Approximate values from a learned model for materials that may not exist (not calculations):

We ran ML-RPBE on the hexagonal Er3Fe4Co9Si2B6 (11-21) surface (P6/mmm) and found that its OH adsorption energy using the revised PBE functional of Hammer, Hansen and Nørskov is -1.32 eV.
When Mg0.56Si0.44O1.065N0.25 glass is calculated with ML-r2SCAN+rVV10 (remark: a learned potential made the glass), the density is 2.87 g/cm3.
We ran ML-r2SCAN+rVV10 with HSE06 band edges on the Ca3WO6 (010)/Sb2S3 (100) heterointerface and found that its VBO (Ca3WO6 − Sb2S3) is -2.11 eV.
We ran ML-HSE on triclinic Tl2Mn3V(PO4)6 (P1) and found that its estimated VBM–CBM gap is 2.05 eV.
When the AlGaAs (Al fraction 0.5625)/AlAs heterojunction, pseudomorphic on In0.875Al0.125P(110) is calculated with ML-HSE06 with spin–orbit coupling (remark: this method failed a lab check), the VBO (Al0.5625Ga0.4375As − AlAs) is 0.26 eV.
We ran ML-r²SCAN on tetragonal ZrSnF8 (P42/m) and found that its m_e* is 0.95 m_0.
We ran ML-r2SCAN+rVV10 on a film of Cu (111) on Gd3BiO3 (20-1) (remark: this method failed a lab check) and found that its work of separation (WoS) is 1.64 J/m2.
When tetragonal CaIr2Ga2 (I4/mmm) is calculated with ML-r²SCAN, the shear elastic modulus is 44.0 GPa.
When rhombohedral CoSc2ZrO6 (R3) is calculated with ML-r2SCAN+U, the effective mass (holes) is 15.5 m_0.
We ran ML-r2SCAN+rVV10 on Cu(111) on ScPO4(100) (zircon structure) (remark: this method failed a lab check) and found that its interfacial cleavage energy is 0.64 J/m2.
When orthorhombic Zr2FeHgAuCl19 (Cmc21) is calculated with ML-r2SCAN+rVV10, the m_e* is 8.1 m_0.
We ran ML-r²SCAN on a neutral Ag-site vacancy (VAg) in monoclinic AgPSe3 (C2/m) (Ag-rich) and found that its defect formation enthalpy ΔH_f is 0.60 eV.